MnGaB [P2/c] / ML-r2SCAN / predicted band gap 0.00 eV
NH4HfSnF7 [Pmna] / ML-r2SCAN / mean electron mass 3.2 electron masses
W5Lu3 [I4/mcm], neutral Lu-site vacancy, Lu-rich chemical potentials / ML-r2SCAN / defect formation energy 2.97 eV
Co5Bi8B12O30F10 [P-3] / ML-r²SCAN+U / hole mass 14.5 m_e
TiSi2 on ZnTe(001) / ML-r2SCAN / interface energy 1.08 J/m²
C22H42 [P-1] / ML-r²SCAN+rVV10 / hole mass 6.5 m_e
Hf3Ir2Si3 [Cmcm] / ML-r2SCAN / plasma frequency 3.30 eV
Sb [R-3m], dilute Sr solute / ML-r²SCAN+rVV10 / heat of solution from its element -1.16 eV
GeC2Br2 [P-3m1], (0001)-oriented surface / ML-r²SCAN+rVV10 / surface energy 0.11 J/m²
CaZn2SrO4 [I-42m] / ML-r2SCAN / electronic permittivity by r2SCAN 3.81
amorphous HfSrOxNy (Hf:Sr = 53:47, O:N = 65:35) / ML-r²SCAN with HSE06's shift (remark: a learned potential made the glass; this method failed a lab check) / predicted Tauc gap 3.42 eV
monolayer BiOBr on Os(0001) / ML-r²SCAN+rVV10 with HSE06 band edges (remark: this method failed a lab check) / electron barrier -0.36 eV
SrLi2SnB2O6 [P2_1/m] / ML-r²SCANh / electronic permittivity 3.14
TbH4Gd(C2O4)2·H2O [P2/c] / ML-r²SCAN+rVV10 (remark: without LO-TO splitting) / top optical phonon 3448 cm⁻¹
CsZr9O6N6 [P-62m], neutral O-site vacancy, O-rich chemical potentials / ML-r2SCAN / defect formation energy 5.77 eV
Ni2P on diamond(110) / ML-r²SCAN with HSE06 band edges (remark: this method failed a lab check) / electron barrier 4.33 eV
Mg2HgBeS4 [P2_12_12] / ML-r²SCAN+rVV10, without spin-orbit coupling, averaged at 300 K, over all directions / mean hole mass 1.47 mₑ
TiP2O6F2 [P-3m1], (0001)-oriented surface, from the bulk band edges / ML-HSE06 / ionization potential 9.11 eV
YbAg2Sn3Rh6 [R-3] / ML-r2SCAN / resistivity at 300 K 25.7 μΩ cm
Fe2Ni9Mo3O21 [P4/ncc] / ML-r²SCAN+U / hole mass 4.8 m_e
Fe2BaGa [Fm-3m], (110)-oriented surface / an ML model of the study of adsorption in HSE06+D4 (starting from r²SCAN's structures) / adsorption energy of NH3 by HSE06+D4 -0.77 eV
Sr3P2O8(01-12)/SnO2(101) heterostructure / ML-r²SCAN+rVV10 with HSE06 band edges / valence offset (film less substrate) -0.15 eV
TiFe8Ru2Si9 [R-3m] / ML-PBEsol / predicted band gap 0.00 eV
bilayer TaTe4Br / ML-r²SCAN+rVV10 (remark: this method failed a lab check) / work of separation 0.300 J/m²
In(101) contact on MgSb2O6(100) / ML-r²SCAN+rVV10 with HSE06 band edges (remark: this method failed a lab check) / electron barrier -0.10 eV
Si0.15625Ge0.84375/Si0.0625Ge0.84375Sn0.09375 on Ge0.9Sn0.1(001) / ML-HSE06 + spin-orbit coupling (remark: this method failed a lab check) / electron barrier from the first layer into the second -0.03 eV
Y2MgAl2 [Cmmm], (131) surface / ML-r2SCAN / surface energy 1.17 J/m²
interface of Ca0.5Pb0.5SnO3 with Ba0.5Sr0.5Sn0.75Ge0.25O3, (001) orientation, at the in-plane lattice constant of BaTiO3 / an ML model of a dielectric-dependent hybrid + spin-orbit coupling (remark: this method failed a lab check) / hole barrier from the first layer into the second 1.18 eV
amorphous AlBSiOxNy (Al:B:Si = 83:12:5, O:N = 95:5) / ML-r²SCAN with HSE06's shift (remark: a learned potential made the glass; this method failed a lab check) / predicted Tauc gap 5.67 eV
GaN(000-1) covered by C49-TiSi2 / ML-r²SCAN with HSE06 band edges (remark: this method failed a lab check) / electron barrier 0.67 eV
V5GeSb2S4O7 [Cm] / ML-r2SCAN / predicted band gap 0.00 eV
Cd3Ag8Ge4S15 [P1], S vacancy, in the growth that favours it most / ML-r²SCAN+rVV10 with HSE06 band edges (remark: further charges may be stable) / formation energy with Fermi level in mid gap 1.17 eV